Rough figures, taken from calculations and perturbed at random

GeO2 in P42/mnm, La migration by the vacancy mechanism, rutile, on Ge's site, paired with a vacancy of Ge, charge -5
functional: approximate DFT-r2SCAN
Em along [0 0 1]: 2.63 eV

ordered ferroelectric HfZrO₄, interstitial Cr diffusion, neutral, unpaired electrons: 2
functional: approximate DFT-HSE06
remark: If the spin changes on the way, to 4 unpaired electrons, the barrier in r2SCAN could be as low as 1.94 eV; If the spin changes on the way, to 4 unpaired electrons, the barrier in HSE06 could be as low as 1.79 eV
Em along [1 0 0]: 2.22 eV

4H-SiC, interstitial Zn diffusion, +2 charge state
functional: approximate DFT-r2SCAN
ΔEm for migration in the (0 0 1) plane: 1.32 eV